* Ba₃ZrO₅ (space group C2/m, no. 12): ML-HSE06 predicted bandgap energy 4.27 eV
* Si₃SnO₈ (space group P1, no. 1): ML-G0W0 with spin-orbit coupling predicted bandgap energy 7.30 eV
* NaSn₂O₃N₂H₃ (space group P2₁/m, no. 11): ML-HSE06 predicted bandgap energy 3.23 eV
* Tl₃Ce₂YS₆ (space group C2/m, no. 12): ML-HSE06 predicted bandgap energy 2.70 eV
* BeCl₂ (space group I4̄3m, no. 217): ML-PBE0 predicted bandgap energy 8.54 eV
* Na₆CaRu₃O₁₁ (space group R3c, no. 161): ML-HSE06 predicted bandgap energy 1.90 eV
* K₉Rb₃Na₄Se₂S₆ (space group P312, no. 149): ML-HSE06 predicted bandgap energy 2.92 eV
* CsGdF₄ (space group Pmma, no. 51): ML-HSE06 predicted bandgap energy 8.32 eV
* Ra₅CrN₅ (space group C2/m, no. 12): ML-HSE06 predicted bandgap energy 0.00 eV
* CsY₂AgSe₄ (space group Cmcm, no. 63): ML-HSE06 with spin-orbit coupling predicted bandgap energy 1.87 eV
* Na4U2Ta9Se6S16 (space group P2/m): ML-HSE06 predicted bandgap energy 0.07 eV
* BeB₁₀C₄ (space group C2, no. 5): ML-HSE06 predicted bandgap energy 2.24 eV
* KSrCeF₆ (space group P2₁, no. 4): ML-HSE06 predicted bandgap energy 4.73 eV
* Ca₂PtH₄ (space group Pmmn, no. 59): ML-GW (G0W0@r2SCAN) predicted bandgap energy 2.04 eV
* MnZr2O6 (space group I41/amd): ML-HSE06 predicted bandgap energy 2.45 eV
* BeVGa₂Co₂O₁₂ (space group P4̄m2, no. 115): ML-HSE06 predicted bandgap energy 0.39 eV
* C₆H₅FO₄S (space group P2₁/c, no. 14): ML-HSE06 predicted bandgap energy 4.91 eV
* Pd(CrF₄)F (space group P4/n, no. 85): ML-GW (G0W0@r2SCAN) predicted bandgap energy 2.68 eV
* Cs₂ZnTiO₄ (space group I4̄, no. 82): ML-HSE06 predicted bandgap energy 5.43 eV
* S₅P₆H₁₄ (space group I2₁3, no. 199): ML-DD-r2SCANH predicted bandgap energy 6.57 eV
* MgHg₂Te₂S (space group Cmc2₁, no. 36): ML-DD-r2SCANH with spin-orbit coupling predicted bandgap energy 1.20 eV
* Tl₂CeBr₆ (space group R3̄, no. 148): ML-HSE06 predicted bandgap energy 2.28 eV
* Hf2Ti9VO3 (space group I-4): ML-HSE06 predicted bandgap energy 0.00 eV
* Rb3Na3Fe2Ag2H12 (space group Pm): ML-HSE06 predicted bandgap energy 2.82 eV
* NaMnO4 (space group C2/m): ML-HSE06 predicted bandgap energy 3.05 eV
* TbRhO₃ (space group R3c, no. 161): ML-HSE06 (remark: 4f levels left out) predicted bandgap energy 2.72 eV
* Hf₂Ti₃Mn₅As₁₀ (space group P3̄m1, no. 164): ML-HSE06 predicted bandgap energy 0.00 eV
* Sc₆TeSe₂S₃ (space group C2/m, no. 12): ML-HSE06 predicted bandgap energy 0.00 eV
* Ba₇ThMn₇CdO₃₂ (space group P2₁2₁2₁, no. 19): ML-HSE06 predicted bandgap energy 1.36 eV
* Cs₃Na₂Cl₇ (space group I4/mmm, no. 139): ML-HSE06 predicted bandgap energy 2.21 eV
* Sr₃Hg₃Sb₄ (space group I4̄3d, no. 220): ML-HSE06 predicted bandgap energy 0.63 eV
* BaPF₆ (space group R3̄, no. 148): ML-HSE06 predicted bandgap energy 4.03 eV